Estimated by a model fitted to DFT

monoclinic ZrO2, extra, interstitial Mn atom beside C substituting for Zr | surrogate HSE06 | pair binding energy (C_Zr(0) + Mn_i(+3) → C_Zr–Mn_i(+3)) 2.19 eV
3C-SiC, Cu interstitial paired with a H atom at an interstitial site | ML-predicted HSE06 | binding energy (Fermi level at mid-gap) -0.11 eV
monoclinic HfO2, substitutional Ca on the Hf sublattice next to a K atom occupying a Hf site | surrogate HSE06 | defect-pair binding energy for Ca_Hf(0) + K_Hf(+1) → Ca_Hf–K_Hf(+1) 1.47 eV
beta-Ga2O3 in C2/m, complex of substitutional chlorine on the oxygen sublattice and a Mo_Ga substitution | ML-HSE06 | binding energy (positive if they attract) (Fermi level at the conduction band's bottom) 0.02 eV